{"formula": "La3CaAlS7", "sg": "P63", "case": "(10-10) surface, from the bulk band edges", "xc": "ML-r²SCAN", "valence band maximum below the vacuum level [eV]": 5.3}
{"formula": "non-crystalline Ti0.5Bi0.34Ge0.16O1.83", "xc": "ML-r²SCAN+rVV10", "remark": "a learned potential made the glass", "material density [g/cm3]": 5.9}